Crystal & Space group & System & Functional & Remark & Result \\
\hline
Mn$_{3}$O$_{6}$Cr & R3 & - & ML-r2SCAN+U & - & modulus of rigidity (G) 85 GPa \\
DyKS$_{2}$ & R-3m & Sr-for-K substitution (SrK) & ML-HSE06 & further charges may be stable; 4f levels left out & (0/+) thermodynamic transition level above the valence band edge 3.20 eV \\